Properties predicted by machine learning for possibly hypothetical materials (not simulated directly).

Task: estimate the ML-r²SCAN+rVV10 result for K2SnAs2 (space group Ibam, no. 72) (T/K = 300).
Answer: isotopically pure lattice thermal conductivity 1.06 W/(m K)

Task: estimate the ML-DFT (r2SCAN) result for NiZnO2 (space group R-3m, no. 166) (T/K = 300).
Answer: isotopically pure lattice thermal conductivity 12.4 W/(m K)

Q: What does ML-r²SCAN+rVV10 give for Cs3CePu2S6 (space group C2/m) (at 300 K)?
A: The isotopically pure lattice thermal conductivity is 2.17 W/(m K).

Q: What does ML-r²SCAN+rVV10 give for Na5ZrAu5Se2S5 (space group P-3m1) (at 300 K)?
A: The isotopically pure lattice thermal conductivity is 0.89 W/(m K).

Task: estimate the ML-r²SCAN+rVV10 result for La2Te2S (space group Pnma, no. 62) (T/K = 300).
Answer: isotopically pure lattice thermal conductivity 1.88 W/(m K)

Q: What does ML-DFT (r2SCAN) give for Ba5Ga6O14 (space group P2_12_12_1, no. 19)?
A: The mean lattice thermal conductivity with one isotope of each element at 300 K by the Boltzmann equation in r2SCAN is 1.18 W/(m K).

Q: What does ML-DFT (r2SCAN) give for Y2Ag3BiSe6 (space group P-1, no. 2)?
A: The mean lattice thermal conductivity with one isotope of each element at 300 K by the Boltzmann equation in r2SCAN is 0.57 W/(m K).

Q: What does ML-DFT (r2SCAN) give for Be2Si2SbP3 (space group C2/c)?
A: The mean lattice thermal conductivity with one isotope of each element at 300 K by the Boltzmann equation in r2SCAN is 58 W/(m K).